GaCrO3 (Pnma), (100) surface; ML-RPBE; Ead of O using RPBE: 1.87 eV
monoclinic CLa3Se2(011) (C2/c, no. 15); ML-RPBE; Ead of N using RPBE: -1.44 eV